Cd2Y2CoTe2O12 [R-3] by ML-r2SCAN+U → mean electron effective mass 0.4 m_e
Ca23NiHf4O32 [Cmmm], (041) surface by ML-r2SCAN meta-GGA → adsorption energy of OH by r2SCAN 0.2 eV
(100) pseudocubic C3P4 surface by ML-r2SCAN+rVV10 → work function 5.1 eV
(110) RhV2 surface [Immm] by ML-r2SCAN meta-GGA → adsorption energy of F by r2SCAN -2.0 eV